- amorphous As–Te–Se (5 at.% As, 46 at.% Te and 49 at.% Se): ML-r²SCAN+rVV10 (remark: a learned potential made the glass) density 5.08 g/cm³
- amorphous Ge36Se38Te26: ML-r²SCAN+rVV10 (remark: a learned potential made the glass) density 4.77 g/cm³
- amorphous Al–Si–As–Sb (31 at.% Al, 20 at.% Si, 31 at.% As and 18 at.% Sb): ML-r²SCAN+rVV10 (remark: a learned potential made the glass) density 4.43 g/cm³
- amorphous Mo66Si23La11 oxynitride with 19% N: ML-r²SCAN+rVV10 (remark: a learned potential made the glass) density 4.88 g/cm³
- Zr–Ni–Ta–B glass (32 at.% Zr, 21 at.% Ni, 20 at.% Ta and 27 at.% B): ML-r²SCAN (remark: a learned potential made the glass) density 9.09 g/cm³
- amorphous Si73Sr15Al12 oxide: ML-r²SCAN+rVV10 (remark: a learned potential made the glass) density 2.69 g/cm³
- amorphous bismuth tantalum barium oxide (Ta/(Bi+Ta+Ba) = 0.18, Ba/(Bi+Ta+Ba) = 0.12): ML-r²SCAN+rVV10 (remark: a learned potential made the glass) density 7.98 g/cm³
- amorphous zinc germanium lanthanum oxide (Ge/(Zn+Ge+La) = 0.23, La/(Zn+Ge+La) = 0.11): ML-r²SCAN+rVV10 (remark: a learned potential made the glass) density 5.41 g/cm³
- amorphous N46Si32Hf22 oxide: ML-r²SCAN+rVV10 (remark: a learned potential made the glass) density 4.26 g/cm³
- amorphous Co–B–Te (74 at.% Co, 14 at.% B and 12 at.% Te): ML-r²SCAN (remark: a learned potential made the glass) density 8.27 g/cm³
- amorphous lanthanum hafnium oxide (Hf/(La+Hf) = 0.3): ML-r²SCAN+rVV10 (remark: a learned potential made the glass) density 7.11 g/cm³
- amorphous AlHfSiON (29.8 at.% Al, 7.7 at.% Hf, 5.1 at.% Si, 31.6 at.% O and 25.8 at.% N): ML-r²SCAN+rVV10 (remark: a learned potential made the glass) density 4.65 g/cm³
- amorphous indium boron tungsten oxide (B/(In+B+W) = 0.24, W/(In+B+W) = 0.14): ML-r²SCAN+rVV10 (remark: a learned potential made the glass) density 6.13 g/cm³
- amorphous tin hafnium oxide (Sn$_{0.69}$Hf$_{0.31}$O$_2$): ML-r²SCAN+rVV10 (remark: a learned potential made the glass) density 7.43 g/cm³
- amorphous La–Te–Se–S (73 at.% La, 6 at.% Te, 7 at.% Se and 14 at.% S): ML-r²SCAN+rVV10 (remark: a learned potential made the glass) density 5.99 g/cm³
- amorphous Ta–Bi–Sb–P (29 at.% Ta, 14 at.% Bi, 51 at.% Sb and 6 at.% P): ML-r²SCAN+rVV10 (remark: a learned potential made the glass) density 9.00 g/cm³
- amorphous aluminum titanium barium oxide (Ti/(Al+Ti+Ba) = 0.32, Ba/(Al+Ti+Ba) = 0.09): ML-r²SCAN+rVV10 (remark: a learned potential made the glass) density 3.68 g/cm³
- amorphous Ga–Te–Se (17 at.% Ga, 67 at.% Te and 16 at.% Se): ML-r²SCAN+rVV10 (remark: a learned potential made the glass) density 5.40 g/cm³
- Zr–Fe–Pd glass (57 at.% Zr, 31 at.% Fe and 12 at.% Pd): ML-r²SCAN (remark: a learned potential made the glass) density 7.40 g/cm³
- Fe–Cr–Ca glass (44 at.% Fe, 36 at.% Cr and 20 at.% Ca): ML-r²SCAN (remark: a learned potential made the glass) density 4.96 g/cm³
- amorphous As–Sb–Se (5 at.% As, 15 at.% Sb and 80 at.% Se): ML-r²SCAN+rVV10 (remark: a learned potential made the glass) density 4.65 g/cm³
- amorphous titanium zirconium niobium oxide (Zr/(Ti+Zr+Nb) = 0.17, Nb/(Ti+Zr+Nb) = 0.1): ML-r²SCAN+rVV10 (remark: a learned potential made the glass) density 4.33 g/cm³
- amorphous lanthanum aluminum oxide (La$_{0.67}$Al$_{0.33}$O$_{1.5}$): ML-r²SCAN+rVV10 (remark: a learned potential made the glass) density 5.46 g/cm³
- amorphous magnesium silicon niobium oxide (Si/(Mg+Si+Nb) = 0.25, Nb/(Mg+Si+Nb) = 0.15): ML-r²SCAN+rVV10 (remark: a learned potential made the glass) density 3.35 g/cm³
- amorphous Hf67Nb33 oxide: ML-r²SCAN+rVV10 (remark: a learned potential made the glass) density 7.66 g/cm³
- amorphous SiBaON (33.2 at.% Si, 8.3 at.% Ba, 26.3 at.% O and 32.2 at.% N): ML-r²SCAN+rVV10 (remark: a learned potential made the glass) density 3.48 g/cm³
- amorphous Nb–Ge–S (35 at.% Nb, 45 at.% Ge and 20 at.% S): ML-r²SCAN+rVV10 (remark: a learned potential made the glass) density 6.19 g/cm³
- amorphous titanium hafnium strontium oxide (Hf/(Ti+Hf+Sr) = 0.2, Sr/(Ti+Hf+Sr) = 0.12): ML-r²SCAN+rVV10 (remark: a learned potential made the glass) density 5.16 g/cm³
- amorphous Ca63P16Mo10B11: ML-r²SCAN (remark: a learned potential made the glass) density 2.28 g/cm³
- amorphous As–Sb–Se (15 at.% As, 11 at.% Sb and 74 at.% Se): ML-r²SCAN+rVV10 (remark: a learned potential made the glass) density 4.59 g/cm³
- amorphous Ni–Te–Se (30 at.% Ni, 39 at.% Te and 31 at.% Se): ML-r²SCAN+rVV10 (remark: a learned potential made the glass) density 5.63 g/cm³
- amorphous W56Hf30Sr14 oxynitride with 59% N: ML-r²SCAN+rVV10 (remark: a learned potential made the glass) density 8.32 g/cm³